Task: estimate the ML-PBEsol result for RbBe2Al7V2O18 (R-3m).
Answer: bulk modulus B_0 69 GPa

Task: estimate the ML-r²SCAN result for Hf4Sc6Ta3Al45In2 (C2/m).
Answer: estimated band-gap energy 0.00 eV

Q: What does ML-r²SCAN give for a dilute Ca solute in Cs (I-43m)?
A: The enthalpy of solution from the pure element is 0.66 eV.

Q: What does ML-r²SCAN+rVV10 with HSE06 band edges give for monolayer SnO on 1T-TaSe2 (remark: this method failed a lab check)?
A: The electron Schottky barrier is 2.66 eV.

Task: estimate the ML-r²SCAN result for Na3ZnTbMo4O16(100) surface (P2_1).
Answer: surface energy 0.43 J/m^2

Q: What does ML-HSE06 + spin-orbit coupling give for the AlGaP (Al content 25%)/InP interface grown on GaAs(001) (remark: this method failed a lab check)?
A: The conduction band offset of the second layer with respect to the first layer is -0.16 eV.

Q: What does an ML model of a dielectric-dependent hybrid + spin-orbit coupling give for the β-Al1.25In0.5Ga0.25O3/β-AlIn0.5Ga0.5O3 interface grown on β-Al0.75In0.25GaO3(−201) (remark: this method failed a lab check)?
A: The conduction band offset of the second layer with respect to the first layer is -0.33 eV.

Task: estimate the ML-r²SCAN+rVV10 with HSE06 band edges result for Ir(111) on Ga2O3(010) (β-gallia structure).
Answer: electron Schottky barrier 1.39 eV

Q: What does ML-HSE06 give for CeSc3NF10 (P-1)?
A: The optical permittivity ε_opt is 2.92.

Task: estimate the ML-r²SCAN+rVV10 with HSE06 band edges result for Fm-3m SrS(100) on I41/a BaWO4(101).
Answer: valence band offset of the film with respect to the substrate 2.70 eV

Q: What does ML-r²SCAN+rVV10 give for a-Hf23.8Nb5.9Al1.6Zr1.3O67.4 (remark: a learned potential made the glass)?
A: The formation energy E_f is -3.53 eV per atom.

Task: estimate the ML-r²SCAN result for Fe and Sb on each other's sites in Zr6FeSb2 (P-62m) (charge: 0).
Answer: site-exchange energy for two neighboring atoms 1.38 eV

Task: estimate the ML-HSE06 + spin-orbit coupling result for the AlSb/Zn0.75Mg0.25S0.125Te0.875 interface grown on GaSb(001) (remark: this method failed a lab check).
Answer: valence band offset of the first layer with respect to the second layer 0.64 eV

Task: estimate the ML-r²SCAN+rVV10 result for Tl4Sb3Pd3Pb4 (P-3).
Answer: estimated band-gap energy 0.00 eV

Task: estimate the ML-r²SCAN result for Cs2Li4GaF9 (C2/m).
Answer: optical permittivity ε_opt 2.08

Task: estimate the ML-r²SCAN with HSE06 band edges result for the interface between ScAu and In2AsP(001) (remark: this method failed a lab check).
Answer: electron Schottky barrier -0.26 eV

Task: estimate the ML-r²SCAN+rVV10 result for Cs2AuI (Fm-3m).
Answer: modulus of rigidity 6.3 GPa

Task: estimate the ML-HSE06 + spin-orbit coupling result for the InGaAs (In content 75%)/InP interface grown on InP(110) (remark: this method failed a lab check).
Answer: valence band offset of the first layer with respect to the second layer 0.54 eV

Task: estimate the ML-r²SCAN result for Tl2SiCl6 (I4/mmm).
Answer: bulk modulus B_0 16.2 GPa

Task: estimate the ML-r²SCAN result for Sc3Sr on amorphous ZrO2 (remark: a learned potential made the glass).
Answer: unrelaxed work of adhesion 4.22 J/m^2

Task: estimate the ML-r²SCAN result for Pd8GeTe2 (R3c).
Answer: plasma frequency 3.15 eV

Q: What does ML-r²SCAN give for Mg3Ca2Se5 (I-4m2)?
A: The lattice contribution to the thermal conductivity at 300 K (directional average, single isotope per element, r2SCAN + BTE) is 5.5 W/(m K).

Q: What does ML-HSE06 + spin-orbit coupling give for CdS0.25Te0.75/Hg0.4375Cd0.5625S0.625Se0.375 on GaSb(001) (remark: this method failed a lab check)?
A: The valence band offset of the first layer with respect to the second layer is 0.63 eV.

Q: What does ML-r²SCAN give for amorphous Si74Ca26 oxynitride with 44% N (remark: a learned potential made the glass)?
A: The total dielectric constant (electronic + ionic) is 8.7.